ML-DFT (r2SCAN) gives the (110) surface of NdTa5N4 in Pm-3m a γ_surf of 1.93 J m⁻².